Estimates, from a fitted model

For each compound: ML-estimated atomic volume [Å^3]; ML-estimated Young modulus [GPa]; ML-estimated highest phonon frequency [cm⁻¹]; ML-estimated energy of formation [eV/atom]
Nd$_5$O$_9$: 14.83, 148, 560, -3.53
ZrTl$_3$ (No. 221): 23.6, 66, 130, -0.14
HoNbGe: 20.5, 145, 230, -0.72
RuAu: 15.17, 203, 190, 0.27
EuSb11Ti: 28.2, 67, 210, -0.31
K$_{0.25}$H$_{12}$Br$_3$O$_2$C$_5$N$_{0.75}$: 11.65, 13.0, 3300, -0.37
EuIr13: 15.31, 414, 230, -0.09
Ba$_2$CeIrO$_6$: 15.01, 129, 710, -2.70
InSiS$_3$: 22.2, 48.2, 610, -0.77
CeCo1.25Cd0.75As2: 19.62, 104, 260, -0.77
LaMn$_{12}$: 14.33, 159, 320, -0.04
Sm$_2$GeS$_5$: 21.9, 83, 400, -1.67
LaPdO3F: 13.52, 125, 690, -2.32
KLi2Gd4Fe5O15: 11.84, 160, 710, -2.61
Li$_2$GaB$_{0.95}$Nd$_{0.05}$O$_4$: 10.03, 110, 1200, -2.52
C$_{21}$Na$_{21}$Br$_4$N$_3$O$_6$Zn$_2$: 17.09, 34.9, 2100, -0.71
ZnGe$_2$O$_6$In$_{10}$H$_{14}$Br$_2$: 16.05, 32.9, 2000, -0.59
GeBiO3F: 14.14, 87, 860, -1.85
FeH8Na2O12S2: 10.02, 44.8, 2900, -1.44
Te$_2$H$_2$Cl$_4$O$_3$: 19.23, 22.1, 1800, -0.85
Ba$_7$Fe$_4$S$_{13}$ (No. 15): 26.7, 49.3, 370, -1.71
AlTa$_3$: 17.35, 171, 330, -0.16
Li$_2$H$_6$PtO$_6$: 7.91, 77, 2300, -1.25
V$_2$BeO$_6$: 12.45, 66, 1100, -2.46